amorphous Si25Ti75 was studied in ML-r2SCAN meta-GGA (remark: a learned potential made the glass), where its static dielectric constant equals 18.
amorphous P66In34 oxide was studied in ML-r2SCAN meta-GGA (remark: a learned potential made the glass), where its static dielectric constant equals 7.2.
Within ML-r2SCAN meta-GGA, glassy As₆₂Si₁₈Sn₂₀ (remark: a learned potential made the glass) is found to have a static dielectric constant of 23.
Within ML-r2SCAN meta-GGA, glassy Ta₀.₅₈Zr₀.₃Hf₀.₁₂O₂.₂₉ (remark: a learned potential made the glass) is found to have a static dielectric constant of 20.